A fitted model's guesses for real and hypothetical materials.

Calculations on CaIrTeO₆ [P312, no. 149] with ML-r2SCAN yield a position of the strongest infrared absorption band of 487 cm^-1.
Calculations on La₂ScIn [I4/mmm, no. 139] with ML-r2SCAN yield a cohesive energy of 3.93 eV atom⁻¹.
Calculations on Cs₂Se₅ [P2₁2₁2₁, no. 19] with ML-r2SCAN+rVV10 yield a predicted derivative of the smallest direct gap with respect to ln V of 0.62 eV.
With ML-r2SCAN+U, we obtain for La2ZnTiO6 [P21/c] (at 300 K) a median phonon MFP for thermal transport of 35.3 nm.
With ML-r2SCAN+rVV10, we obtain for BaMg2S3 [C2/m] (at 300 K) a median vg of heat-carrying phonons of 2.68 km s⁻¹.
With ML-r2SCAN+rVV10, we obtain for K2Ba6Sb5HO [I4/mcm] a splitting of the top two valence bands of 0.001 eV.
With ML-r2SCAN shifted to the HSE06 gap, we obtain for LaNa3Se3 [P-31m] an ideal solar cell efficiency η (thickness L = 0.5 μm, direct absorption) of 1.2 %.
Calculations on In0.75Ga0.25As0.9375Sb0.0625/GaP0.1875Sb0.8125 on InAs(001) with ML-HSE06 + SOC yield a predicted band gap Eg of GaP₀.₁₈₇₅Sb₀.₈₁₂₅ of 0.514 eV.
With ML-r2SCAN + SOC, we obtain for BaNb₄O₁₁ [P6₃22, no. 182] a r2SCAN band gap with spin-orbit coupling of 3.12 eV.
Calculations on CrPO₄ [C222₁, no. 20] with ML-r2SCAN+U yield a ⟨ωph⟩ of 519 cm^-1.
Calculations on Ta3MoS6 [P6322] with ML-r2SCAN yield a 13 component of the elastic stiffness tensor in Voigt notation of 58 GPa.
With ML-r2SCAN, we obtain for ScMnY [Pnma, no. 62] a bulk modulus B of 53 GPa.
With ML-r2SCAN, we obtain for Ta₁₂RhPt₃ [Pmmm, no. 47] an rms Fermi velocity ⟨v_F²⟩^(1/2) of 2.34 ×10⁵ m/s.
Calculations on Fe₉Si₂Tc₁₂Ge₈Au₃ [P4̄m2, no. 115] with ML-r2SCAN yield a largest sphere-integrated spin magnetic moment of 2.85 μB.
With ML-r2SCAN+rVV10, we obtain for Rb₂PuSbS₄ [P2/m, no. 10] a volume of 27.9 Å3/atom.
Calculations on BaMnH9 [P63/mmc] with ML-r2SCAN yield a F_vib including zero-point energy at 1000 K of 13 meV atom⁻¹.